Surrogate-model predictions

crystal; functional; work of separation [J/m²]
hexagonal V2AlC(0001)/cubic LuS(100) interface; ML-r²SCAN+rVV10; 2.5
tetragonal Nb3B2(110)/hexagonal WN(0001) interface; ML-r²SCAN+rVV10; 6.3